compound	theory	remark	barrier height ΦBn [eV]
H-terminated diamond(001) contacted by Zr2Ag	ML-r2SCAN with HSE06 band edges	this method failed a lab check	4.53
InAlP2(001) contacted by Ti2Cu3	ML-r2SCAN with HSE06 band edges	this method failed a lab check	0.98
diamond(111) contacted by Ni3Si	ML-r2SCAN with HSE06 band edges	this method failed a lab check	4.44
TaAl3 on c-BN(110)	ML-r2SCAN with HSE06 band edges	this method failed a lab check	2.86
NbB2 on Si(111)	ML-r2SCAN with HSE06 band edges	this method failed a lab check	0.51
GaN(0001) contacted by V5Si3	ML-r2SCAN with HSE06 band edges	this method failed a lab check	0.76
Mo2N on CdZnTe2(001)	ML-r2SCAN with HSE06 band edges	this method failed a lab check	0.77
α-Ga2O3(11-20) contacted by CoGa3	ML-r2SCAN with HSE06 band edges	this method failed a lab check	0.67
SiGe(001) contacted by WGe2	ML-r2SCAN with HSE06 band edges	this method failed a lab check	0.72
Si(111) contacted by Ca5Au3, with Ca segregated at the interface	ML-r2SCAN with HSE06 band edges	this method failed a lab check	0.48
4H-SiC(0001) contacted by TiB2	ML-r2SCAN with HSE06 band edges	this method failed a lab check	0.88
CdTe(001) contacted by Zr3Cu4Si2	ML-r2SCAN with HSE06 band edges	this method failed a lab check	0.44
Nb3Ga2 on F-terminated diamond(111)	ML-r2SCAN with HSE06 band edges	this method failed a lab check	0.58
c-BN(110) contacted by PtBi	ML-r2SCAN with HSE06 band edges	this method failed a lab check	2.36
BP(001) contacted by CrB	ML-r2SCAN with HSE06 band edges	this method failed a lab check	1.20
β-Ga2O3(-201) contacted by PtCoO2	ML-r2SCAN with HSE06 band edges	this method failed a lab check	2.00
ZnO(10-10) contacted by TiCu	ML-r2SCAN with HSE06 band edges	this method failed a lab check	-0.27
c-BN(001) contacted by La3In	ML-r2SCAN with HSE06 band edges	this method failed a lab check	3.62
TiS on diamond(110)	ML-r2SCAN with HSE06 band edges	this method failed a lab check	4.18
MgRh on AlGaSb2(110)	ML-r2SCAN with HSE06 band edges	this method failed a lab check	0.49
GaAs(001) contacted by LaIr2	ML-r2SCAN with HSE06 band edges	this method failed a lab check	0.39
Nb3Te on Si(001), with segregated Pt	ML-r2SCAN with HSE06 band edges	this method failed a lab check	0.53
AlN(000-1) contacted by AuPb3	ML-r2SCAN with HSE06 band edges	this method failed a lab check	3.66
β-Ga2O3(100) contacted by Sc3CoC4	ML-r2SCAN with HSE06 band edges	this method failed a lab check	0.01